ML-DFT (r2SCAN) gives ordered Hf0.0625Ti0.9375O2 in I-4m2 a formation enthalpy of -3.3 eV atom⁻¹.